Estimated by a model fitted to DFT

A substitutional Sr impurity at the Hf site neighboring a substitutional Fe impurity at the Hf site in ferroelectric orthorhombic HfO2 was studied in estimated HSE06, where its association energy for (Fe_Hf-Sr_Hf)′′′ from Fe_Hf′ + Sr_Hf′′ (positive if bound) equals -0.08 eV. Within ML-estimated HSE06, O in an interstitial position neighboring a substitutional Zn impurity at the Si site in 3C-SiC [No. 216] is found to have an association energy for (Zn_Si-O_i)′′ from Zn_Si′′ + O_i× (positive if bound) of 0.01 eV. Be in an interstitial position neighboring a substitutional Sr impurity at the Zr site in monoclinic ZrO2 [No. 14] was studied in ML-HSE06 (remark: shallow levels aren't counted), where its transition level (2+/0) above Ev equals 0.87 eV.